| Crystal | Symmetry | Theory | Surface energy [J/m2] |
|---|---|---|---|
| Sc2UO6(10-11) slab | P-31m | ML-r²SCAN+U | 1.0 |